Estimates, from a fitted model

# ML-estimated band gap [electronvolts]; ML-estimated Debye temperature θ_D [K]; ML-estimated highest phonon frequency [cm⁻¹]
TlAsO2 = 2.82, 185, 701
Bi1.52Sb0.48Te2S = 0.27, 174, 198
Mn0.27Zn0.73SiN2 = 3.95, 678, 967
Sr12YPd3ClO19 = 1.95, 387, 640
V1.5P0.5O5 = 2.23, 460, 1160
Bi1.94Sb0.06YO4Cl = 2.42, 298, 550
BaGa2Te4 (barium gallium telluride) = 1.41, 167, 234
GaNaTeO = 2.34, 211, 670
KSrSF = 4.63, 311, 285
RbAgI2 (rubidium silver iodide) = 3.31, 106, 121
Ag2GeAs2S6 = 2.13, 203, 427
La2Cs2Sb2S9 = 2.44, 189, 393
CsLaMgTe3 (cesium lanthanum magnesium telluride) = 2.41, 137, 216
Li2GeFe4O9 = 2.16, 563, 777
Sn0.51Ca0.49Se = 1.08, 238, 188
Ge0.06Pb0.94S = 0.58, 188, 96.6
Tl0.6Li0.4InS2 (thallium lithium indium sulfide) = 2.35, 208, 368
B0.01C0.99 = 5.06, 2090, 1385
BaZn3O4 (barium zinc oxide) = 3.51, 370, 635
Sn0.08B0.92 = 1.65, 902, 1096
KLaSn2S5 (potassium lanthanum tin sulfide) = 1.71, 232, 336
Dy2MnNiO6 = 1.65, 439, 646
CaCr4O7 (calcium chromium oxide) (Pmn2_1) = 2.50, 639, 707
Ag0.95Li0.05Hg2GaSe4 = 0.71, 163, 272
AgCoSe2S8 = 1.65, 207, 480
Ca2BaB2O6 = 6.26, 402, 1270
CaK0.2Li0.8F3 (calcium potassium lithium fluoride) = 11.23, 502, 490
K3Ag3Sb2 (potassium silver antimonide) = 1.27, 166, 197
(PH4)2SnCl6 = 4.31, 184, 2208
AlBa3O4Cl = 5.14, 298, 733
BiCuOP0.72Se0.28 = 0.82, 196, 649
Ge0.9Pb0.1Se = 0.96, 204, 225